Properties predicted by machine learning for possibly hypothetical materials (not simulated directly).

When glassy HfZrTiOx (Hf:Zr:Ti = 44:29:27) is calculated with ML-r²SCAN with HSE06's shift (remark: a learned potential made the glass; this method failed a lab check), the index of refraction at 633 nm is 2.204.
When glassy Ti0.7Ta0.3Ox is calculated with ML-r²SCAN with HSE06's shift (remark: a learned potential made the glass; this method failed a lab check), the index of refraction at 633 nm is 2.327.
When glassy Al0.51Zr0.25Ge0.24Ox is calculated with ML-r²SCAN with HSE06's shift (remark: a learned potential made the glass; this method failed a lab check), the index of refraction at 633 nm is 1.844.
We ran ML-r²SCAN with HSE06's shift on amorphous Zn62Al29Ni9 oxide (remark: a learned potential made the glass; this method failed a lab check) and found that its index of refraction at 633 nm is 1.885.
When glassy Al0.42Ta0.31Ti0.27Ox is calculated with ML-r²SCAN with HSE06's shift (remark: a learned potential made the glass; this method failed a lab check), the index of refraction at 633 nm is 2.023.
When glassy Sn0.78Mg0.13Ga0.09Ox is calculated with ML-r²SCAN with HSE06's shift (remark: a learned potential made the glass; this method failed a lab check), the index of refraction at 633 nm is 2.029.
When glassy aluminum silicon oxynitride (Al0.58Si0.42O0.734N0.651) is calculated with ML-r²SCAN with HSE06's shift (remark: a learned potential made the glass; this method failed a lab check), the index of refraction at 633 nm is 1.834.
We ran ML-r²SCAN with HSE06's shift on amorphous Si59Sr20Al16B5 oxide (remark: a learned potential made the glass; this method failed a lab check) and found that its index of refraction at 633 nm is 1.551.